Machine-learning estimates, not calculations

Task: estimate the ML-r²SCAN+rVV10 result for a monoclinic HfS3(001)/monoclinic HfSe3(10-1) junction.
Answer: work of separation per unit area 0.32 J m⁻²